Crystal  Functional  Remark  Hole barrier from the film into the substrate [eV]
InGa3N4(010) [wurtzite (11-20)]/tetragonal BaTiO3(110)  ML-r2SCAN+rVV10 with HSE06 band edges  -  1.93
MgS(100)/NaNO3(10-14)  ML-r2SCAN+rVV10 with HSE06 band edges  -  2.76
CaMoO4(112)/CoF2(100)  ML-r2SCAN+rVV10 with HSE06 band edges  -  -1.01
ZnSe(110)/zinc-blende CrAs(100)  ML-r2SCAN+rVV10 with HSE06 band edges  -  -0.70
LiF(100)/InP(100)  ML-r2SCAN+rVV10 with HSE06 band edges  -  -5.27
Rb2PbCl6(111)/Lu2Si2O7(110)  ML-r2SCAN+rVV10 with HSE06 band edges  -  -0.53
InP(110)/AlAs(110)  ML-r2SCAN+rVV10 with HSE06 band edges  -  0.06
R-3m Sr3P2O8(01-12) on C2/c Y2SiO5(20-1)  ML-r2SCAN+rVV10 with HSE06 band edges  -  -0.29
Sb2Te2Se(0001)/cubic GaN(110)  ML-r2SCAN+rVV10 with HSE06 band edges  -  1.34
RbIO3(11-20)/BaAl2Te4(100)  ML-r2SCAN+rVV10 with HSE06 band edges  -  -1.75
P3121 Te(10-10) on I41/a BaMoO4(101)  ML-r2SCAN+rVV10 with HSE06 band edges  -  2.54
Mg2Si(110)/AlGa3N4(010) [wurtzite (11-20)], lattice match 2  ML-r2SCAN+rVV10 with HSE06 band edges  -  2.28
BaI2(100)/MoSe2(0001)  ML-r2SCAN+rVV10 with HSE06 band edges  -  -1.48
La2Zr2O7(110)/hexagonal GaN(10-10)  ML-r2SCAN+rVV10 with HSE06 band edges  -  -1.23
XeIF7(112)/monoclinic Al2O3(100)  ML-r2SCAN+rVV10 with HSE06 band edges  -  -2.07
FeAs2(001)/RbAlF4(001)  ML-r2SCAN+rVV10 with HSE06 band edges  -  2.70
SrF2(111)/CaCd2P2(0001)  ML-r2SCAN+rVV10 with HSE06 band edges  -  -5.81
F-43m AlSb(110) on P-3m1 MgAl2C2(0001)  ML-r2SCAN+rVV10 with HSE06 band edges  -  0.27
Rb2PtCl6(110)/rhombohedral GeTe(11-20)  ML-r2SCAN+rVV10 with HSE06 band edges  -  -2.53
rhombohedral MoS2(0001)/SeO2(100)  ML-r2SCAN+rVV10 with HSE06 band edges  -  3.74
R-3m RbTbSe2(10-14) on Fm-3m MgS(100), fit 2  ML-r2SCAN+rVV10 with HSE06 band edges  4f levels left out  0.80
Na2O(111)/SrSiO3(10-1)  ML-r2SCAN+rVV10 with HSE06 band edges  -  3.10
Cmc21 Si2N2O(110) on I-42d ZnCN2(110)  ML-r2SCAN+rVV10 with HSE06 band edges  -  -0.25
LiOH(001)/B6As(10-11)  ML-r2SCAN+rVV10 with HSE06 band edges  -  0.71
La2SiO5(100)/MgB4(100), lattice match 2  ML-r2SCAN+rVV10 with HSE06 band edges  -  -4.38
LaBO3(011)/hexagonal MoS2(0001)  ML-r2SCAN+rVV10 with HSE06 band edges  -  -0.33
MgH2(101)/Ag2ZnSiS4(010), lattice match 2  ML-r2SCAN+rVV10 with HSE06 band edges  -  -1.02
OsSi(100)/Si2N2O(010)  ML-r2SCAN+rVV10 with HSE06 band edges  -  2.36
Ca3PN(110)/orthorhombic CsPbBr3(010)  ML-r2SCAN+rVV10 with HSE06 band edges  -  1.24
Cs2ZrCl6(111)/tetragonal BaTiO3(110)  ML-r2SCAN+rVV10 with HSE06 band edges  -  -1.43
BaTiSi3O9(0001)/AlInP2(112) [zincblende (110)]  ML-r2SCAN+rVV10 with HSE06 band edges  -  -2.39
R-3m Sb2Te3(0001) on P63/mmc MoTe2(0001), fit 2  ML-r2SCAN+rVV10 with HSE06 band edges  -  0.39